formula	symmetry	functional	optical index n
LiNiVO₄	Pnma	ML-r2SCAN+U and HSE06	2.01
LaNa₂BiO₂Se₂	P4mm	ML-HSE	2.50
Ra₅Nb₄O₁₅	P-3m1	ML-HSE	2.10
Sr₂GeS₄	Pnma	ML-r2SCAN, of the electrons alone, at long wavelengths	2.03